Estimates, from a fitted model

ML-estimated bandgap [electron-volts]:
Au₇I₉O₂₄, 2.57
cadmium calcium oxide (Cd₀.₁₂Ca₀.₈₈O), 5.47
Fe2CoP3O12, 2.09
monoclinic Ba₃In₂As₄O₁₆ (P2₁/c), 3.47
nickel cobalt phosphide (Ni₀.₉₅Co₀.₀₅P₂), 0.54
strontium dysprosium niobium oxide (Sr₂DyNbO₆), 3.85
strontium tin aluminum oxide (SrSn₀.₇Al₀.₃O₃), 4.31
Sc2ZnIn5As3Se7, 1.40